Machine-learning estimates, not calculations

Crystal & Symmetry & Case & Method & Result \\
\hline
diamond-cubic Ge & Fd-3m & N on Ge's site next to Te on Ge's site & ML-HSE06 hybrid DFT & binding energy (> 0 is attractive) for N$_\text{Ge}^{-1}$ + Te$_\text{Ge}^{+2}$ → (N$_\text{Ge}$–Te$_\text{Ge}$)$^{+1}$ 1.77 eV \\
Si & - & substitutional O atom paired with a substitutional S atom (O$_\text{Si}$–S$_\text{Si}$) & ML-HSE06 hybrid DFT & binding energy (> 0 is attractive) for O$_\text{Si}^{0}$ + S$_\text{Si}^{0}$ → (O$_\text{Si}$–S$_\text{Si}$)$^{0}$ 2.82 eV \\
3C-SiC & - & C on the Si site paired with vanadium replacing C & ML-predicted HSE06 hybrid DFT & binding energy (> 0 is attractive) for C$_\text{Si}^{0}$ + vanadium$_\text{C}^{0}$ → (C$_\text{Si}$–vanadium$_\text{C}$)$^{0}$ 2.06 eV \\
tetragonal GeO$_2$ & - & As replacing Ge paired with Cl replacing O (As$_\text{Ge}$–Cl$_\text{O}$) & surrogate HSE06 hybrid DFT & binding energy (> 0 is attractive) for neutral defects 1.22 eV \\
c-BN & - & Si replacing B paired with W replacing B (Si$_\text{B}$–W$_\text{B}$) & ML-estimated HSE06 hybrid DFT & binding energy (> 0 is attractive) for Si$_\text{B}^{+1}$ + W$_\text{B}^{0}$ → (Si$_\text{B}$–W$_\text{B}$)$^{+1}$ 0.38 eV \\
AlN & - & Ca replacing Al paired with a N self-interstitial (Ca$_\text{Al}$–N$_\text{i}$) & ML-HSE06 hybrid DFT & binding energy (> 0 is attractive) for n-type limit, E$_F$ = E$_c$ -0.8 eV \\
monoclinic ZrO$_2$ & - & P replacing O paired with an O self-interstitial (P$_\text{O}$–O$_\text{i}$) & surrogate HSE06 hybrid DFT & binding energy (> 0 is attractive) for P$_\text{O}^{-1}$ + O$_\text{i}^{-2}$ → (P$_\text{O}$–O$_\text{i}$)$^{-3}$ 0.04 eV \\
rutile SnO2 & P42/mnm & Si on O's site next to interstitial Be & ML-HSE06 hybrid DFT & binding energy (> 0 is attractive) for Si$_\text{O}^{-1}$ + Be$_\text{i}^{+2}$ + e⁻ → (Si$_\text{O}$–Be$_\text{i}$)$^{0}$ 1.64 eV \\